Crystal, Symmetry, Case, Method, Remark, Result
LiVP2O7, P21, -, ML-r2SCAN+U and HSE06, -, high-frequency dielectric constant ε∞ 2.8
Sn in Cu at 400 K, -, -, ML-r²SCAN, -, segregation free energy at grain boundaries (ΔF_seg) -0.6 eV
CsAlH5As3O12 (010) surface, #9, -, ML-r²SCAN, -, E_surf 0.5 J/m2
hafnium silicate, #216, "hafnium-on-silicon antisite, in the growth limit that most favours this defect", ML-r2SCAN with HSE06 band edges, further charges may be stable, E_form (EF at midgap) 1.0 eV
Na2TcF6 (0001) surface, #164, from the bulk band edges, ML-HSE06, -, IP 8.0 eV
Ba3Ti2S7, #139, -, ML-r²SCAN, -, high-frequency dielectric constant ε∞ 10
MgNiPt4Ga2, #123, -, ML-r²SCAN, -, formation energy from the elements -0.6 eV per atom
amorphous Al0.8Er0.2O1.5 on Ge7Sn, -, -, ML-r2SCAN with hybrid band edges, a learned potential made the glass; this method failed a lab check; 4f levels left out, conduction-band offset ΔEc (Al0.8Er0.2O1.5 relative to Ge7Sn) 3.2 eV
Sc3As (001) surface, #129, -, ML-r²SCAN, -, E_vac − EF 3.3 eV
ZnIn2PdPt4, #14, -, ML-r²SCAN, -, bulk modulus B 175 GPa
glassy NaMo (atomic ratio Na:Mo = 82:18), -, -, ML-r²SCAN, a learned potential made the glass; the modulus is about 15% above a fully relaxed glass's, tensile modulus 20 GPa
Y2AuS (110) surface, #63, -, ML-RPBE, -, E_ads of OOH (RPBE) 1.9 eV